Estimates, from a fitted model

For each compound: ML-estimated formation energy [eV/atom]; ML-estimated linear thermal expansivity [10⁻⁶/K]
ZrNd [P63/mmc]: -0.06, 9.5
CaNd2O4: -3.58, 12.0
BiAuO3: -0.69, 11.2
GeCl3: -1.03, 31.9
RbAlH4: -0.29, 32.3
Ta2FeIr: -0.37, 7.8
Ce0.91Nd0.09O1.95: -3.80, 11.2
KFe(WO4)2 [C2/m]: -2.12, 10.4
NaTe [Fd-3m]: -0.81, 34.0
SiRu2: -0.38, 9.3
Hf5Al4: -0.44, 9.9
BaH2Se2: -1.01, 19.3
Bi4Se5: -0.30, 15.2
Ta2ZnMo: -0.15, 7.3
Na3InF6: -2.94, 27.0
Na(NH3)I [Cmc21]: -0.64, 28.9
Zn(HSeO3)2: -1.09, 22.6
La4As3: -1.47, 12.4
Ni13Si4: -0.44, 12.5
K2FeO2: -1.57, 22.2
BeCdBr2Cl2: -1.34, 22.9
Fe(HSe)2: -0.23, 16.9
Mo1.5Ir2.5: -0.33, 6.3
Sc3Rh4: -0.83, 10.8